Machine-learning estimates for possibly hypothetical materials (not first-principles results):

Calculations on a 3C-Ag(110)/monoclinic Zn₃Mo₂O₉(101) junction, coincidence cell 2 with ML-r2SCAN+rVV10 (remark: this method failed a lab check) yield a work of separation of 0.76 J m⁻².